Surrogate-model predictions

| Formula | Theory | Remark | W_sep [J/m²] |
|---|---|---|---|
| cubic FeRh (100)/α-Ga (111) interface | estimated r2SCAN+rVV10 | - | 3.3 |
| cubic ScAl₃ (100)/1T-PdTe₂ (0001) interface | estimated r2SCAN+rVV10 | - | 1.5 |
| Pm-3m ScPt3(110) on I4/mmm WSi2(110) | estimated r2SCAN+rVV10 | - | 4.6 |
| perovskite Ti₃AlC (110)/rhombohedral Ba₂BiSbO₆ (0001) interface | estimated r2SCAN+rVV10 | this method failed a lab check: work of separation | 3.1 |